Machine-learning estimates, not calculations

estimated HSE predicts that a Li–Sr defect pair (Li_{Zr}–Sr_{Zr}) in m-zirconium(IV) oxide (remark: shallow levels aren't counted) has a (−1/0) charge transition level above the VBM of 1.01 eV.

ML-HSE predicts that a Mn–O defect pair (Mnᵢ–Oᵢ) in ferroelectric orthorhombic hafnium(IV) oxide (remark: shallow levels aren't counted) has a (−3/−2) charge transition level above the VBM of 4.77 eV.

surrogate HSE gives a Mg–Te defect pair (Mg_{Ga}–Te_{N}) in wurtzite gallium mononitride (remark: shallow levels aren't counted) a (+2/+3) charge transition level above the VBM of 0.12 eV.

ML-estimated HSE predicts that a Co–vacancy defect pair (Co_{C}–V_{Si}) in 4H-carborundum in P6₃mc, No. 186 (remark: shallow levels aren't counted) has a (−3/−2) charge transition level above the VBM of 2.97 eV.